Crystal, Symmetry, Method, Remark, Result
SrCrCoPdP3, Pbcm, ML-r2SCAN, -, Drude plasma energy ħΩ_p 2.4 eV
Ba2Ho2CuW6Se5O12, "P21, #4", ML-HSE06, 4f levels left out, predicted energy band gap 1.4 eV